Estimated by a model fitted to DFT

Calculations on the β′-TaRu(101)/orthorhombic KO(111) interface with ML-predicted r²SCAN+rVV10 (remark: this method failed a lab check: work of separation) yield a work of separation of 0.52 J/m^2.
Calculations on Ni(111) on VC(001) (rock salt structure) with ML-predicted r²SCAN+rVV10 (remark: this method has passed no lab check, and failed one on pairs that react) yield a work of separation of 3.45 J/m^2.